Output of a DFT surrogate for possibly hypothetical materials (not simulated directly)

Pb$_{8}$H$_{11}$Cl$_{2}$NOsSe (P-1, #2) was studied in ML-r²SCAN+rVV10 shifted to the HSE06 gap, where its direct contribution to the absorption coefficient at 589 nm equals 2 per μm.
ZnCuCaSe$_{2}$ (P3m1, #156) was studied in ML-r²SCAN shifted to the HSE06 gap, where its refractive index for 589 nm light polarised parallel to the c-axis equals 3.0.